At the ML-r²SCAN+rVV10 level, hexagonal YSi2 (10-11) on a KCl (100) substrate (remark: this method failed a lab check) shows a work of separation of 0.31 J/m².

According to ML-r2SCAN, a (0001) slab of Sr9Sn2Sb2Pd6 (P3m1) has a work function of 2.31 eV.

At the ML-HSE06 level, Mg4BaS5 (P2/m) shows an estimated band gap of 3.08 eV.

According to ML-r2SCAN, Mo3Zn in contact with amorphous HfO2, interfacial oxygen 2 nm⁻² (remark: a learned potential made the glass) has a unrelaxed work of separation of 2.60 J/m².

According to ML-r²SCAN+rVV10, a (001) slab of GdTh3BiTe9 (P21/m) has an ionization potential of 5.17 eV.

According to ML-r²SCAN, quasi-harmonic to first order, AuP (Fm-3m) has a mean linear thermal expansion at 300 K by r2SCAN of 10.5 10⁻⁶/K.

According to ML-r²SCAN+rVV10, amorphous Si60Ni23Zn17 oxide (remark: a learned potential made the glass) has a formation energy of -2.58 eV/atom.

At the ML-r²SCAN+rVV10 with HSE06 band edges level, substitutional germanium on the arsenic site (GeAs) in LiBaAs (P-6m2) (remark: further charges may be stable) shows a transition level above valence band (0/-1) of 0.59 eV.

At the ML-HSE06 level, SbSc3S6 (Ia-3) shows a formation energy of -1.61 eV/atom.

At the ML-r2SCAN level, the a-SiO2/a-HfO2 interface with In–Tl oxide interlayer (cation ratio 50:50, total cation dose 10.9×10¹⁴ cm⁻²) (remark: a learned potential made the glass; this method failed a lab check; the HfO2 is largely crystalline) shows a threshold shift of -0.779 V.

According to ML-r2SCAN, the F-terminated diamond (111)/Hf2Ni interface has an interface energy of -4.12 J/m².

At the ML-r²SCAN with hybrid band edges level, amorphous BeMgO3 on GaN (remark: a learned potential made the glass; this method failed a lab check) shows an electron barrier of 2.36 eV.